1L-BiOBr/Au(111) interface
functional: ML-r²SCAN+rVV10 with HSE06 band edges
remark: this method failed a lab check
electron barrier: -0.08 eV